Fe2Al3 (space group Fdd2, orthorhombic), neutral Fe vacancy, Fe-rich limit; ML-DFT (r2SCAN); formation enthalpy 1.1 eV
Zn3Cr on amorphous HfSiO4; ML-DFT (r2SCAN) (remark: a learned potential made the glass); unrelaxed W_ad 0.5 J/m2
Ti3WN6 (space group Ia-3); ML-DFT (r2SCAN); enthalpy of formation -1.2 eV atom⁻¹
amorphous Ta48Si33Ti14Sc5 oxynitride with 40% N; ML-DFT (r2SCAN) (remark: a learned potential made the glass); estimated band gap (tail states included) 2.2 eV
ScSb3S6 (space group P21/m, monoclinic); ML-r2SCAN+rVV10; average lattice thermal conductivity κ_L at 300 K without isotope scattering (Boltzmann transport equation, r2SCAN) 1.5 W/(m·K)
Sn (space group I41/amd, tetragonal), dilute Cu impurity; ML-DFT (r2SCAN); solution energy relative to the elemental solute 0.7 eV
Ga0.375Al0.625As/GaAs (substrate: GaAs0.4375P0.5625(001)); ML-HSE06 + spin-orbit coupling (remark: this method failed a lab check); VBM of the first layer relative to the second layer -0.4 eV
Mg0.25Cd0.75S/Mg0.5625Cd0.4375S (substrate: InP(001)); ML-HSE06 + spin-orbit coupling (remark: this method failed a lab check); CBM of the second layer relative to the first layer 0.4 eV
1L SnSe2 on a NbN(100) electrode; ML-r2SCAN+rVV10 with HSE06 band edges (remark: this method failed a lab check); φ_Bn 0.0 eV
NbZnGa2 (space group I-4m2, tetragonal); ML-DFT (r2SCAN); estimated E_gap 0.0 eV
Mo12PtGe3 (space group Pmmm, orthorhombic); ML-DFT (r2SCAN); incompressibility 262 GPa
Fd-3m SrPd2(110)/Cmc21 Si2N2O(100) interface; ML-r2SCAN+rVV10 (remark: this method failed a lab check); ideal work of separation (W_sep) 2.9 J/m2
InO (space group Pnnm), F on O's site; an ML model of the study of a defect (r2SCAN, against HSE06's band edges) (remark: further charges may be stable); mid-gap defect formation energy in the most favourable chemical-potential limit -0.3 eV
Ti3Pd5/AlGaN2(10-10) interface; ML-r2SCAN with HSE06 band edges (remark: this method failed a lab check); φ_Bn 1.4 eV
Ru3PdMn2O11 (space group P222, orthorhombic), neutral O vacancy, O-rich limit; ML-DFT (r2SCAN); formation enthalpy 2.6 eV
ZnCrO4 (space group Cmcm, orthorhombic); ML-r2SCAN and r2SCAN+rVV10; optical permittivity ε_opt 4.5